Estimates, from a fitted model

Columns: ML-estimated elastic constant C12 [GPa]; ML-estimated volume per atom [Å³]
ordered MgMo1.5W2.5 | 151 16.40
Nb0.8526Hf0.0174B2 | 115 8.97
Si0.95P0.05 | 56 20.3
HoGa2B2Ge (I4/mmm) | 70 14.71
SrLiF3 | 41.9 11.68
SrMgC2O6 | 66 11.31
SnS1.36Se0.64 | 32.0 23.8
LiBrO3 | 19.1 13.27
Co4MgPr | 81 15.41
InPr2Rb4I13 | 8.7 44.7
LuO | 64 13.05
CoIn5Sm | 41.2 22.3
SeF6 | 3.35 14.77
BiAs | 28.3 28.1
Mo3Sb4.8Te2.2 | 70 22.7
Au4LuTm | 96 19.56